Estimates for ideal, clean interfaces

estimated r²SCAN+rVV10 run on Cu3Ge(001)/TiB2(0001) junction finished: work of separation = 4.37 J/m²
estimated r²SCAN+rVV10 run on Zr2Se(110)/Au(110) junction finished: work of separation = 3.29 J/m²
estimated r²SCAN+rVV10 run on Yb(111)/CuScO2(10-10) junction (remark: this method failed a lab check: work of separation) finished: work of separation = 1.32 J/m²
estimated r²SCAN+rVV10 run on F-43m InSb(110) on Fm-3m BaS(100) finished: work of separation = 0.38 J/m²
estimated r²SCAN+rVV10 run on P4/nmm PrOBr(001) on Fd-3m Co3O4(100) finished: work of separation = 1.26 J/m²
estimated r²SCAN+rVV10 run on R-3c GaF3(10-14) on R-3m Ba3V2O8(0001) finished: work of separation = 0.51 J/m²
estimated r²SCAN+rVV10 run on Pd(111)/La2O2Se(01-11) junction (remark: this method failed a lab check: work of separation) finished: work of separation = 1.47 J/m²
estimated r²SCAN+rVV10 run on Pd13Te3(100)/TiW(100) [bcc (100)] junction finished: work of separation = 5.25 J/m²